Compound  Symmetry  Case  Theory  E_vac − EF [eV]
TiV8  Cmme  (021) facet  ML-DFT (r2SCAN)  3.75
Ba6PtP  Pm-3  (111) surface  ML-DFT (PBEsol)  2.30
CrMoTa6  I4/mmm  (301) facet  ML-DFT (r2SCAN)  4.74
CaLuPb2ScSe  Pmmn  (001) facet  ML-r2SCAN+rVV10  2.55
BiGe2HfO8  I-4m2  (110) facet  ML-DFT (r2SCAN)  6.36
Ga4IrNb3Sr4Zn8  P4/mmm  (101) facet  ML-DFT (r2SCAN)  3.33
C5Cs  C2/m  (20-1) facet  ML-DFT (r2SCAN)  2.31
CrGe4Re4  I4/m  (110) facet  ML-DFT (r2SCAN)  4.66
Y2MnGa6  Fm-3m  (111) surface  ML-DFT (r2SCAN)  4.15
Se8ThY6  Fm-3m  (110) facet  ML-DFT (r2SCAN)  2.83
LaC2  P6/mmm  (11-21) surface  ML-r2SCAN+rVV10  2.28
molybdenum digermanide (MoGe2)  I4/mmm  (112) facet  ML-DFT (PBEsol)  4.44
Nb2Se3  C2/m  (100) surface  ML-r2SCAN+rVV10  4.92
NpGa2  P6/mmm  (10-10) surface  ML-DFT (r2SCAN)  4.29
FeIrTa  Imma  (112) facet  ML-DFT (r2SCAN)  4.54
Ba2GaN  Fm-3m  (111) facet  ML-DFT (r2SCAN)  2.25